Approximate values from a learned model for known or invented materials.

compound	symmetry	theory	absorption threshold for vertical transitions at α = 10 μm⁻¹ [eV]
K6AlIn4BiS12	C2/m, #12	ML-r2SCAN shifted to the HSE06 gap	3.59
Sr5SnS6	C2/m	ML-r2SCAN+rVV10 shifted to the HSE06 gap	3.58
Sr3AsCl3	I4132, #214	ML-r2SCAN+rVV10 shifted to the HSE06 gap	3.14
Rb2MoO3(TeO3)	Pnma, #62	ML-r2SCAN shifted to the HSE06 gap	4.69
Li3ZrCoBr9	P-1, #2	ML-r2SCAN+rVV10 shifted to the HSE06 gap	4.06
Cu3GeSi2O9	P-1, #2	ML-r2SCAN+U shifted to the HSE06 gap	4.47
C12H10CdN6S3	P-1, #2	ML-r2SCAN+rVV10 shifted to the HSE06 gap	3.95
Li4OsH6	R-3c, #167	ML-r2SCAN shifted to the HSE06 gap	4.73
Ba3VPO8	Pmmn, #59	ML-r2SCAN shifted to the HSE06 gap	5.56
Bi2Se2Te	Immm	ML-r2SCAN+rVV10 shifted to the HSE06 gap	1.35
ZnMnRhO6	P-31c	ML-r2SCAN+U shifted to the HSE06 gap	1.36
BaSr2Bi2	P-3m1, #164	ML-r2SCAN shifted to the HSE06 gap + spin-orbit coupling	1.66
Sr2ErCu2TaO8	P4/mmm, #123	ML-r2SCAN shifted to the HSE06 gap	3.37
SrCa3S4	Cmmm, #65	ML-r2SCAN shifted to the HSE06 gap	4.29
SrCaCu(TaO4)2	P-1	ML-r2SCAN shifted to the HSE06 gap	4.49
(NH4)2V3O8	P4bm, #100	ML-r2SCAN+U+rVV10 shifted to the HSE06 gap	3.79
CsRbIn2Te4	P212121, #19	ML-r2SCAN shifted to the HSE06 gap + spin-orbit coupling	2.51
CsReH2I8	P-1	ML-r2SCAN+rVV10 shifted to the HSE06 gap	1.05
Er2O2(SeO4)	I41/acd, #142	ML-r2SCAN+rVV10 shifted to the HSE06 gap	5.93
Ca2OSe	R-3m, #166	ML-r2SCAN+rVV10 shifted to the HSE06 gap	4.33
Sr3ZnAl4O10	Pca21, #29	ML-r2SCAN shifted to the HSE06 gap	6.61
TcOBr	P4/mmm, #123	ML-r2SCAN+U shifted to the HSE06 gap	2.19
C28H28N2AgO2S4	P-1, #2	ML-r2SCAN+rVV10 shifted to the HSE06 gap	2.34
Li2FeAlO4	P2/m	ML-r2SCAN+U shifted to the HSE06 gap	4.31